These calculated values have been blurred a little, so none is exact

At the approximate HSE level, a complex of a tungsten atom occupying a hafnium lattice site and a strontium atom occupying a hafnium lattice site in monoclinic hafnium(IV) oxide shows a pair binding energy (Sr_Hf^-2 + W_Hf^+1 → (Sr_Hf–W_Hf)^-1, energy released on pairing) of 0.78 eV.

At the approximate HSE level, a complex of an indium atom occupying a gallium lattice site and an aluminum atom occupying a gallium lattice site in wurtzite gallium mononitride (P6_3mc) shows a pair binding energy (n-type limit, EF = Ec, energy released on pairing) of 0.26 eV.

According to approximate r²SCAN, interstitial tin (Sn_i) diffusion in rhombohedral lithium metatantalate (q = +4) (remark: In r2SCAN the search met a form with two or more host atoms on other elements' sites, 2.0 eV under the path's top) has a migration barrier for 3D diffusion of 3.87 eV.

According to approximate HSE, a complex of a missing silicon atom and a carbon atom occupying a silicon lattice site in zinc-blende SiGe (long-range-ordered alloy) (remark: C_Si–v_Si(0) can rearrange into a lower defect; C_Si–v_Si can rearrange into a lower defect; C_Si(0) can rearrange into a lower defect) has a pair binding energy (neutral pair from neutral constituents, energy released on pairing) of 0.57 eV.

At the approximate HSE level, the nitrogen–vacancy pair in diamond cubic elemental silicon (Fd-3m) shows a (+1/0) charge transition level above the VBM of -0.02 eV.

At the approximate HSE level, a complex of a gallium atom occupying an indium lattice site and an aluminum atom occupying an indium lattice site in bixbyite diindium trioxide shows a pair binding energy (Al_In^+1 + Ga_In^0 → (Al_In–Ga_In)^+1, energy released on pairing) of -0.3 eV.

At the approximate HSE level, a complex of a substitutional oxygen impurity and a substitutional boron impurity in carbon (Fd-3m) shows a pair binding energy (p-type limit, EF = Ev, energy released on pairing) of 4.02 eV.

At the approximate HSE level, F on O's site next to F on O's site in rutile TiO2 (P42/mnm) (remark: sensitive to the host's soft mode) shows a pair binding energy (F_O^+1 + F_O^+1 → (F_O–F_O)^+2, energy released on pairing) of -0.06 eV.

At the approximate r²SCAN level, Zr migration by the interstitial mechanism in BN (F-43m) (zinc-blende, charge +2) shows a migration barrier for 3D diffusion of 3.77 eV.

According to approximate HSE, Ca on La's site next to Si on Al's site in rhombohedral LaAlO3 (R-3c) has a pair binding energy (Ca_La^0 + Si_Al^+1 → (Ca_La–Si_Al)^+1, energy released on pairing) of -0.3 eV.

At the approximate HSE level, a gallium–arsenic divacancy in CuAu-I ordered GaInAs2 (P-4m2) (long-range-ordered alloy) (remark: v_Ga can rearrange into a lower defect) shows a pair binding energy (v_As^+1 + v_Ga^-1 → (v_As–v_Ga)^0, energy released on pairing) of 1.78 eV.

At the approximate HSE level, a complex of a tin atom occupying an indium lattice site and gallium on the zinc site in indium gallium zinc oxide (P2/m) (long-range-ordered alloy) shows a pair binding energy (neutral pair from neutral constituents, energy released on pairing) of -0.3 eV.

According to approximate r²SCAN, diffusion of the Nb_Rh-v_Rh complex in fcc elemental rhodium has a migration barrier for 3D diffusion of 1.52 eV.

At the approximate HSE level, a complex of a hafnium atom occupying an aluminum lattice site and a carbon atom occupying an oxygen lattice site in α-aluminum(III) oxide shows a (+1/0) charge transition level below the CBM of 5.52 eV.

At the approximate HSE level, a complex of an yttrium atom occupying a zirconium lattice site and an aluminum atom occupying a zirconium lattice site in monoclinic zirconium(IV) oxide (remark: the host may rearrange around Al_Zr–Y_Zr(0)) shows a (0/−2) charge transition level above the VBM of 1.09 eV.

At the approximate HSE level, a complex of a missing cadmium atom and a silver atom occupying a cadmium lattice site in zinc-blende cadmium(II) telluride (remark: Ag_Cd–v_Cd can rearrange into a lower defect) shows a (0/−1) charge transition level above the VBM of 0.11 eV.